crystal	space group	functional	ΔE_f [eV/atom]
LaGaCoCu₃	I4̄2m, tetragonal	ML-DFT-r2SCAN	-0.2